Estimates, from a fitted model

Columns: ML-estimated shear modulus [GPa]; ML-estimated volume per atom [Å³/atom]; ML-estimated thermal conductivity k [W/(m K)]; ML-estimated Debye temperature [kelvins]
MgP₂ (P6₃/mmc, no. 194) is 25.2, 21.9, 6.0, 410
YNa₄Br₃O₁₁ is 19.9, 14.92, 1.27, 322
Ni₇Na₄As₆O₂₄ is 46.5, 11.66, 4.14, 458
CaH₄SeO₆ is 16.9, 10.94, 1.37, 357
MgCa₂As₂ is 30.4, 25.3, 2.17, 327
Mg₂Si₀.₄₉Sn₀.₅Bi₀.₀₀₉Sb₀.₀₀₁ is 39.6, 23.6, 3.75, 427
SnCdS₃ is 22.2, 22.1, 1.45, 234
Pd₀.₄Cu₀.₆ is 47.1, 13.03, 179, 307
MnGaPd2 is 36.0, 14.65, 34.0, 247
Cu₂MnGe (Fm3̄m, no. 225) is 30.7, 13.01, 24.8, 256
Co₁₀SmSe₂ is 56, 13.40, 8.7, 335
Cr₂GeC₀.₉Os₀.₁ is 85, 11.49, 13.2, 463
In0.9Al0.1As (F-43m) is 29.5, 27.3, 7.7, 249
CdSr₂Sb₂ (P6₃/mmc, no. 194) is 21.3, 33.2, 1.00, 211
MoTiLa₂C₇N₁₀ is 32.8, 14.34, 3.95, 375
Ce₂As is 33.3, 27.8, 3.72, 227
B₆Sb is 153, 10.14, 47.7, 836
AlCMo is 116, 12.10, 19.7, 564
RbSbBr4 is 5.6, 36.3, 0.380, 120
PrTaS₂O₈ (P4₂/mnm, no. 136) is 35.0, 13.41, 1.85, 340
PtMgO₃ is 90, 10.38, 13.3, 464
Rb2GaAgAs2 is 14.3, 29.5, 0.91, 181
Ba₀.₀₅Sr₀.₉₅ (Fm3̄m, no. 225) is 5.7, 56.1, 24.0, 141
Ba₀.₄₂Ni₄Sb₄.₇Sn₇.₃ is 42.4, 22.5, 20.6, 269
Sc₄Si₃ is 60, 19.06, 3.55, 503
NiCoIn is 54, 13.82, 20.3, 294
Ta₂GaB₂ is 150, 11.91, 28.2, 472
Mg1.9Ba0.1Si0.49Sn0.5Bi0.01 is 38.5, 24.2, 2.67, 397
Al₀.₆₄Ir₂Zr₂.₃₆ (P4₂/mnm, no. 136) is 51, 18.12, 9.7, 237
GaCo2B2 is 107, 9.23, 20.0, 575
Pt₁₇Ge₃₁ is 55, 17.33, 19.3, 275
TlCd₂ is 6.9, 23.9, 39.8, 103